These calculated values have been blurred a little, so none is exact.

According to approximate r2SCAN with hybrid band edges, the conduction-edge offset (barrier for electrons) for a-Lu₀.₉Si₀.₁O₁.₅₅/4H-SiC (remark: a learned potential made the glass; this method failed a lab check: barrier for electrons) equals about 0.7 eV.
For the n-type Schottky barrier of NiAl(110) on a HfO₂(1̄11) (baddeleyite type) substrate, approximate r2SCAN+rVV10 with HSE06 band edges yields 2.11 eV.
Approximate r2SCAN (VASP, relaxed) n-SBH change for substitutional As on Si site 4 (3 Ti, 1 Ge and 2 Si neighbors) in plane 1 of the amorphous Ti₀.₅₀(Si,Ge)0.50/Si₀.₅Ge₀.₅ interface (sample 21): about 0.1 eV.
The value we adopt for the approximate HSE06 (8+/6+) charge transition level above the VBM of a C–vacancy defect pair (C_O–V_O) in monoclinic hafnium oxide (remark: C_O–v_O(+8) may not be converged; C_O–v_O(+6) may not be converged) is 1.18 eV.
Turning to ScAg on an AlGaN₂(0001̄) substrate (remark: this method failed its lab check), the approximate r2SCAN with HSE06 band edges p-type Schottky barrier amounts to 2.70 eV.
In the approximate r2SCAN description of W3Mo on amorphous ZrO2 (remark: a learned potential made the glass), the unrelaxed Wad is 3.1 J/m2.
The approximate r2SCAN data give the minimum energy found with respect to the nearest pair for charge -2 and defect–defect distance 4.64 Å for a Ca–N defect pair (Ca_La–N_O) in rhombohedral perovskite lanthanum aluminate as about -0.3 eV.
Modelling Mg in place of Ge or Si at the interface of Si0.5Ge0.5 on Si(110) (1.19×10¹⁴ per cm²) (remark: another sort of site lies lower; the alloy is an ordered stand-in) with approximate HSE06, one finds that the segregation energy E_seg from the Si₀.₅Ge₀.₅ interior is 0.0 eV.
Evaluating the (2−/3−) charge transition level above the VBM for a Ba–vacancy defect pair (Ba_Hf–V_O) in monoclinic hafnium oxide (P2₁/c) with approximate HSE06 gives about 5.43 eV.
Turning to a TiIr₃(100) (Pm3̄m)/BaWO₄(001) (I4₁/a) stack (remark: this method failed a lab check: a barrier's change between two metals on one substrate), the approximate r2SCAN+rVV10 with HSE06 band edges n-type Schottky barrier amounts to about 1.47 eV.
Density functional theory with approximate r2SCAN with HSE06 band edges puts the p-type Schottky barrier for Hf₃Si₂ on an O-terminated diamond(100) substrate (remark: this method failed its lab check) at about 2.52 eV.
Using approximate HSE06, we find that the pairing energy (neutral pair from neutral constituents, energy cost of separating the pair) for B on Si's site next to a vacancy of O in HfSiO4 (I41/amd) is about 3.83 eV.
The approximate HSE06 prediction for the segregation energy E_seg from the In₀.₅Al₀.₅As interior of N in place of As or P at the interface of In0.5Al0.5As on InP(001) (1.43×10¹⁴ per cm²) is 0.2 eV.
For a Na–vacancy defect pair (Na_Zn–V_O) in zinc oxide, we find the approximate r2SCAN metastable (0/−) charge transition level above the VBM to be 1.30 eV.
At the approximate r2SCAN level, the upper limit of the migration energy for three-dimensional diffusion for F interstitial migration in ruthenium is about 0.3 eV.
